These calculated values have been blurred a little, so none is exact

{"formula": "cubic Sc2O3", "sg": "Ia-3", "case": "nearest-neighbour configuration of an empty O lattice site and a single N atom replacing O", "xc": "approximate HSE06", "remark": "at or just beyond a band edge in HSE06", "-1/-2 level relative to the VBM [eV]": 5.91}